ML estimates for possibly hypothetical materials.

When zirconium carbide (100) [Fm-3m] deposited on LiC(011) [Immm] is calculated with ML-r²SCAN+rVV10 (remark: this method failed a lab check), the interfacial work of separation is 0.77 J/m2.

We ran ML-r²SCAN+rVV10 on P213 CoSi(110) on Fm-3m BaSe(100) (remark: this method failed a lab check) and found that its interfacial work of separation is 0.81 J/m2.

When tristrontium silicate (110) [P4/ncc] deposited on cadmium telluride (111)B [F-43m] is calculated with ML-r²SCAN+rVV10 (remark: this method failed a lab check), the interfacial work of separation is 0.92 J/m2.

When lanthanum antimonide (100) [Fm-3m] deposited on TiRu(100) [Pm-3m] is calculated with ML-r²SCAN+rVV10 (remark: this method failed a lab check), the interfacial work of separation is 2.71 J/m2.

When Pnma Pd3B(010) on Fm-3m Al(111) is calculated with ML-r²SCAN+rVV10 (remark: this method failed a lab check), the interfacial work of separation is 3.58 J/m2.

We ran ML-r²SCAN+rVV10 on silicon ditelluride (10-10) [P-3m1] deposited on LaMg2(100) [Fd-3m] (remark: this method failed a lab check) and found that its interfacial work of separation is 2.47 J/m2.

When titanium nitride (100) [Fm-3m] deposited on alumina(100) [C2/m] is calculated with ML-r²SCAN+rVV10 (remark: this method failed a lab check), the interfacial work of separation is 1.19 J/m2.

When I4/mmm Mn2Au(001) on P63/mmc K3Sb(0001) is calculated with ML-r²SCAN+rVV10 (remark: this method failed a lab check), the interfacial work of separation is 0.75 J/m2.

When SrPd2(110) [Fd-3m] deposited on lanthanum vanadate (001) [P21/c] is calculated with ML-r²SCAN+rVV10 (remark: this method failed a lab check), the interfacial work of separation is 1.29 J/m2.

We ran ML-r²SCAN+rVV10 on lanthanum fluorosulfide (001) [P4/nmm] deposited on aluminum antimonide (110) [F-43m] (remark: this method failed a lab check) and found that its interfacial work of separation is 0.53 J/m2.

When titanium nitride (100) [Fm-3m] deposited on nickel bromide (0001) [R-3m] is calculated with ML-r²SCAN+rVV10 (remark: this method failed a lab check), the interfacial work of separation is 0.70 J/m2.

When bismuth oxyfluoride (001) [P4/nmm] deposited on RbNdS2(0001) [R-3m] is calculated with ML-r²SCAN+rVV10 (remark: this method failed a lab check), the interfacial work of separation is 0.23 J/m2.

When aluminum(110) [Fm-3m] deposited on lead titanate (100) [P4mm] is calculated with ML-r²SCAN+rVV10 (remark: this method failed a lab check), the interfacial work of separation is 1.45 J/m2.

When Pm-3m PrCd(100) on Fm-3m Cu(110), fit 3 is calculated with ML-r²SCAN+rVV10 (remark: this method failed a lab check), the interfacial work of separation is 2.72 J/m2.

When sodium oxide (111) [Fm-3m] deposited on beryllium oxide (0001)A [P63mc] is calculated with ML-r²SCAN+rVV10 (remark: this method failed a lab check), the interfacial work of separation is 1.61 J/m2.

We ran ML-r²SCAN+rVV10 on C2/m Ni3Sn4(100) on Cmcm TiSi2(021) (remark: this method failed a lab check) and found that its interfacial work of separation is 2.90 J/m2.

We ran ML-r²SCAN+rVV10 on P3121 BeF2(10-10) on I41/a SrWO4(101), fit 2 (remark: this method failed a lab check) and found that its interfacial work of separation is 1.09 J/m2.

When lanthanum monotelluride (100) [Fm-3m] deposited on copper gallium diselenide (110) [I-42d] is calculated with ML-r²SCAN+rVV10 (remark: this method failed a lab check), the interfacial work of separation is 0.98 J/m2.

We ran ML-r²SCAN+rVV10 on ThNiSn(110) [F-43m] deposited on magnesium oxide (100) [Fm-3m] (remark: this method failed a lab check) and found that its interfacial work of separation is 0.81 J/m2.

We ran ML-r²SCAN+rVV10 on lutetium monosulfide (100) [Fm-3m] deposited on zinc oxide (11-20) [P63mc], fit 2 (remark: this method failed a lab check) and found that its interfacial work of separation is 2.26 J/m2.

We ran ML-r²SCAN+rVV10 on R-3m PdCoO2(0001) on Fm-3m Mg2Sn(111) (remark: this method failed a lab check) and found that its interfacial work of separation is 3.51 J/m2.

When CuAu(101) [P4/mmm] deposited on magnesium fluoride (100) [P42/mnm] is calculated with ML-r²SCAN+rVV10 (remark: this method failed a lab check), the interfacial work of separation is 0.40 J/m2.

When copper germanide (001) [Pmmn] deposited on Sr2Nb5O9(001) [P4/mmm] is calculated with ML-r²SCAN+rVV10 (remark: this method failed a lab check), the interfacial work of separation is 1.32 J/m2.

We ran ML-r²SCAN+rVV10 on magnesium chloride (0001) [P-3m1] deposited on cobalt distannide (110) [I4/mcm] (remark: this method failed a lab check) and found that its interfacial work of separation is 0.21 J/m2.